Properties predicted by machine learning for materials that may not exist (not simulated directly)

Calculations on a Sn(100)/Al$_{2}$SiO$_{5}$(101) stack with ML-r2SCAN+rVV10 with HSE06 band edges yield an n-SBH of 2.74 eV.
With ML-r2SCAN+rVV10 with HSE06 band edges, we obtain for a Tl(0001)/bixbyite-structured In$_{2}$O$_{3}$(110) stack an n-SBH of -0.12 eV.
With ML-r2SCAN+rVV10 with HSE06 band edges, we obtain for a Mo(110)/baddeleyite-structured ZrO$_{2}$(001) stack an n-SBH of 1.17 eV.
Calculations on a La(111)/Ca-terminated CaSnO$_{3}$(010) stack with ML-r2SCAN+rVV10 with HSE06 band edges yield an n-SBH of -0.05 eV.
Calculations on a Be(0001)/β-silicon nitride-structured Si$_{3}$N$_{4}$(10$\bar{1}$0) stack with ML-r2SCAN+rVV10 with HSE06 band edges yield an n-SBH of 3.36 eV.
With ML-r2SCAN+rVV10 with HSE06 band edges, we obtain for a Ni(111)/K-terminated KMgF$_{3}$(001) stack an n-SBH of 5.68 eV.
Calculations on a CuZn(110)/BaF$_{2}$(110) stack with ML-r2SCAN+rVV10 with HSE06 band edges yield an n-SBH of 3.69 eV.
Calculations on a Pt(111)/SrMoO$_{4}$(112) stack with ML-r2SCAN+rVV10 with HSE06 band edges yield an n-SBH of 1.92 eV.